# Output of a DFT surrogate for possibly hypothetical materials (not simulated directly)

Q: What does ML-DFT-r2SCAN give for the boron arsenide (110)/scandium arsenide interface?
A: The interfacial energy γ is 1.38 J/m2.

Q: What does ML-r2SCAN+rVV10 give for B2O3–SiO2–La2O3 glass (81.5 mol% B2O3, 14.8 mol% SiO2, 3.7 mol% La2O3) (remark: a learned potential made the glass)?
A: The material density is 2.17 g/cm^3.

Task: estimate the ML-r2SCAN+rVV10 result for Pm-3m LaPd3(100) on Im-3m W(111) (remark: this method failed a lab check).
Answer: ideal work of separation 4.38 J/m2

Task: estimate the ML-DFT-r2SCAN result for Sc on β-Ga2O3(100).
Answer: interfacial energy γ -6.83 J/m2

Task: estimate the ML-DFT-r2SCAN result for a neutral Sn monovacancy (V_Sn) in titanium tin carbide (R-3m) (Sn-rich).
Answer: E_form 1.52 eV

Task: estimate the ML model of a learned potential result for SiO2–Sc2O3–MgO glass (90.2 mol% SiO2, 3.6 mol% Sc2O3, 6.2 mol% MgO).
Answer: mass density ρm 2.28 g/cm^3

Task: estimate the ML-DFT-HSE06 result for K5WSbS8 (I-4).
Answer: predicted E_gap 2.56 eV

Q: What does ML-DFT-HSE06 give for Pb6ZrTe8 (Fm-3m)?
A: The predicted E_gap is 1.16 eV.

Task: estimate the ML-DFT-r2SCAN result for TaRh15B24 (P3m1).
Answer: formation enthalpy -0.27 eV atom⁻¹

Q: What does ML-r2SCAN+rVV10 give for the (1 1 0) facet of Li3CoSn3F10 (I4122)?
A: The valence band maximum below the vacuum level is 5.46 eV.

Q: What does ML-r2SCAN+U give for the (0 0 1) facet of LaDyMnMoO6 (P4)?
A: The surface energy γ is 1.32 J/m2.

Q: What does ML-DD-RSH-CAM give for interstitial H (H_i) in tungsten sulfoselenide (P-3m1) (remark: further charges may be stable)?
A: The ε(+/0) − Ev is 1.05 eV.

Task: estimate the ML-DFT-HSE06 result for YFeMo2W3O15 (C2221).
Answer: predicted E_gap 1.25 eV

Q: What does ML-DFT-r2SCAN give for a film of LaHf on zirconia (remark: a learned potential made the glass; this method failed a lab check)?
A: The effective workfunction Φ_eff is 3.58 eV.

Q: What does ML-r2SCAN+rVV10 with HSE06 band edges give for a titanium disilicide (010) (Cmcm)/sodium bromide (100) stack (remark: this method failed a lab check)?
A: The Ec − EF at the interface is 0.99 eV.

Task: estimate the ML-r2SCAN+rVV10 with HSE06 band edges result for molybdenum(110) in contact with calcium oxide (110) (rock salt type).
Answer: Ec − EF at the interface 1.54 eV

Task: estimate the ML-DFT-r2SCAN result for the (10-10) facet of BaLaPt2Zn2 (P-3m1).
Answer: work function φ 3.13 eV

Q: What does ML-DFT-r2SCAN give for ZnIn2Pd2Rh (Cm)?
A: The incompressibility is 138 GPa.

Task: estimate the ML-DFT-HSE06 result for Mg3La4N6 (R-3m).
Answer: predicted E_gap 1.67 eV

Q: What does ML-r2SCAN+rVV10 with HSE06 band edges give for substitutional Sr on the Hg site (Sr_Hg) in HgZn2Se3 (Cc) (remark: further charges may be stable)?
A: The ε(0/-) − Ev is 1.95 eV.

Q: What does ML-r2SCAN+rVV10 give for a bilayer of TiNbS4 (remark: this method failed a lab check)?
A: The W_sep is 0.349 J/m2.

Task: estimate the ML-r2SCAN+rVV10 result for Au2GeS3 (Cmc21).
Answer: hole eff. mass 0.70 m₀

Task: estimate the ML-r2SCAN+rVV10 result for the dilute limit of Ru doping in carbon (P63/mmc).
Answer: enthalpy of solution from the pure element 5.32 eV

Q: What does ML-r2SCAN with HSE06's shift give for Si0.73Al0.27O1.47N0.26 glass (remark: a learned potential made the glass; this method failed a lab check)?
A: The predicted Tauc bandgap Eg is 6.03 eV.

Q: What does ML-r2SCAN+rVV10 with HSE06 band edges give for 1L zirconium nitride chloride supported on niobium diselenide (remark: this method failed a lab check)?
A: The Ec − EF at the interface is 1.13 eV.

Task: estimate the ML-DFT-r2SCAN result for the (Gd_Pd + Pd_Gd) defect complex in Gd2Pd2O5 (P42/m) (charge: 0).
Answer: antisite pair formation energy (nearby sites) 2.83 eV

Task: estimate the ML-DFT-r2SCAN result for Ba3Te2O7 (C2/c).
Answer: effective mass of electrons 1.21 m₀

Q: What does ML-r2SCAN+rVV10 give for the sodium bromide (100)/PrMg2(111) interface (remark: this method failed a lab check)?
A: The ideal work of separation is 0.51 J/m2.

Task: estimate the ML-DFT-r2SCAN result for Cu2ScAlO4 (C2/c) (at T = 300 K).
Answer: isotopically pure lattice thermal conductivity 15.5 W/(m·K)

Task: estimate the ML-r2SCAN with HSE06's shift result for amorphous Sb25Ba23Se24Te28 (remark: a learned potential made the glass; this method failed a lab check).
Answer: predicted Tauc bandgap Eg 1.36 eV

Q: What does ML-DFT-r2SCAN give for Sc4Al6O15 (Pbcn) (temperature: 300)?
A: The κL (avg., isotopically pure, 300 K, r2SCAN-BTE) is 6.1 W/(m·K).

Q: What does ML-r2SCAN+rVV10 give for ZnO–In2O3–P2O5 glass (83 mol% ZnO, 10.5 mol% In2O3, 6.4 mol% P2O5) (remark: a learned potential made the glass)?
A: The material density is 5.46 g/cm^3.